Surrogate-model predictions

NaMo3I3Cl4 (P-31c) by ML-r2SCAN+U+rVV10 -> shear modulus 7 GPa